Approximate values: calculated results with some random noise added.

Approximate r²SCAN+rVV10 with HSE06 band edges predicts the electron barrier for P63/mmc Ti3Al(0001) on R-3c AlF3(10-11) (remark: this method failed a lab check: a barrier's change between two metals on one substrate) to be 2.8 eV.
At the approximate r²SCAN+rVV10 with HSE06 band edges level, the electron barrier for the thallium (0001)–orthorhombic perovskite-structured lanthanum scandate (100) interface is about 2.6 eV.
Question: For discandium carbide (01-11) on gallium phosphide (110) (remark: this method failed a lab check: a barrier's change between two metals on one substrate), what is the electron barrier in approximate r²SCAN+rVV10 with HSE06 band edges? Answer: about 0.6 eV.
The approximate r²SCAN+rVV10 with HSE06 band edges number for the electron barrier of tungsten diboride (0001) on cubic carbon (100) (remark: this method failed a lab check: a barrier's change between two metals on one substrate) is 3.70 eV.
The predicted electron barrier for Zr5Ge3 on 6H-SiC (0001) (remark: this method failed its lab check), using approximate r²SCAN with HSE06 band edges, is about 1.5 eV.
For iron platinum on germanium (100) (remark: this method failed its lab check), the electron barrier expected from approximate r²SCAN with HSE06 band edges is 0.9 eV.
Note on Co2AlSi2 (11-20) on rubidium azide (001) (remark: this method failed a lab check: a barrier's change between two metals on one substrate): electron barrier with approximate r²SCAN+rVV10 with HSE06 band edges is about 3.1 eV.
With exchange and correlation described by approximate r²SCAN with HSE06 band edges, the electron barrier for CoGa3 on 4H-SiC(000-1) (remark: this method failed its lab check) is 3.1 eV.
The approximate r²SCAN with HSE06 band edges value of the electron barrier for NiSi on Ga2AsP(001) (remark: this method failed a lab check: a barrier's change between two contacts on one III–V crystal; this method failed a lab check: a barrier's change between two nitrides or other such compounds on Si or Ge) is 1.3 eV.
The predicted electron barrier for HoTl (100) on hexagonal silicon nitride (10-10) (remark: this method failed a lab check: a barrier's change between two metals on one substrate; 4f levels left out), using approximate r²SCAN+rVV10 with HSE06 band edges, is about 3.03 eV.
In the case of titanium trialuminide (001) on lead sulfide (100) (remark: this method failed a lab check: a barrier's change between two metals on one substrate), the electron barrier from approximate r²SCAN+rVV10 with HSE06 band edges is -0.16 eV.
The short answer is that the approximate r²SCAN+rVV10 with HSE06 band edges electron barrier for titanium (10-10) on silver aluminum telluride (110) (remark: this method failed a lab check: a barrier's change between two metals on one substrate) is about 0.98 eV.
Approximate r²SCAN with HSE06 band edges | TiAl on diamond(001) (remark: this method failed its lab check) | electron barrier | 3.9 eV
We report the approximate r²SCAN+rVV10 with HSE06 band edges electron barrier for rhodium (111) on t-ZrO2 (101) (remark: this method failed a lab check: a barrier's change between two metals on one substrate) as 2.39 eV.
